Estimates, from a fitted model

Columns: ML-estimated band gap [eV]; ML-estimated bulk modulus [GPa]; ML-estimated shear modulus [GPa]; ML-estimated Debye temperature [K]; ML-estimated formation energy [eV/atom]
CuNiC4Se2.8O1.2: 1.8 20 9.7 196 0.04
Gd2S6TiZn: 1.1 77 34.5 304 -1.78
SrGa2La2Se1.4S5.6: 2.6 54 26.9 263 -1.83
RbCeS0.05Se1.95: 2.3 35 18.0 195 -2.02
LiSc3Fe2O8 (F-43m): 2.2 170 69 591 -2.91
In0.9La0.1N: 1.3 130 57 376 -0.24
AsLiO8S2: 5.5 26 17.3 333 -1.60
Zr0.88Ti0.12S3: 1.8 45 26.0 302 -1.55